Estimated by a model fitted to DFT

Compound & Theory & Remark & Result \\
\hline
Dy(0001)/Ag3Sn(001) interface & ML-estimated r²SCAN+rVV10 & - & interface separation energy 2.49 J m-2 \\
monoclinic MoO2(10-1)/YPt2(111) interface & ML-estimated r²SCAN+rVV10 & - & interface separation energy 3.28 J m-2 \\
Pb(001) on MgWO4(010) (wolframite structure) & ML-estimated r²SCAN+rVV10 & this method failed a lab check: a work of adhesion's change between two substrates & work of interfacial separation per unit area 0.34 J m-2 \\
Fm-3m ZrN(100) on Fm-3m BaTe(100) & ML-estimated r²SCAN+rVV10 & this method failed a lab check: work of separation & interface separation energy 0.7 J m-2 \\
Pd3B(010)/RhF3(01-12) interface & ML-estimated r²SCAN+rVV10 & this method failed a lab check: work of separation & interface separation energy 1.79 J m-2 \\
Mo5Si3(110)/Ca3SnO(110) interface & ML-estimated r²SCAN+rVV10 & this method failed a lab check: work of separation & interface separation energy 1.74 J m-2 \\
RbCl(100)/AgInTe2(001) interface & ML-estimated r²SCAN+rVV10 & - & interface separation energy 0.21 J m-2 \\
ThGe(100)/Cd(10-11) interface & ML-estimated r²SCAN+rVV10 & - & interface separation energy 1.53 J m-2 \\
Ho(10-10)/Co2B(211) interface & ML-estimated r²SCAN+rVV10 & - & interface separation energy 3.95 J m-2 \\
AlP(100)/Cu2CdSiTe4(001) interface & ML-estimated r²SCAN+rVV10 & - & interface separation energy 0.8 J m-2 \\
PbSe(100)/cubic CdS(110) interface & ML-estimated r²SCAN+rVV10 & - & interface separation energy 0.38 J m-2 \\
ErSb(100)/Zr5Te4(110) interface & ML-estimated r²SCAN+rVV10 & - & interface separation energy 0.83 J m-2 \\
SbI3(10-11)/Ba2ZnSb2(010) interface & ML-estimated r²SCAN+rVV10 & - & interface separation energy 0.48 J m-2 \\
NiB(111)/Y2C(10-14) interface & ML-estimated r²SCAN+rVV10 & - & interface separation energy 3.33 J m-2 \\
Cmcm ZrSi2(001) on I4/mmm Gd2BiO2(101) & ML-estimated r²SCAN+rVV10 & - & interface separation energy 1.37 J m-2 \\
RbLuSe2(0001)/cubic C(110) interface & ML-estimated r²SCAN+rVV10 & - & interface separation energy 0.54 J m-2 \\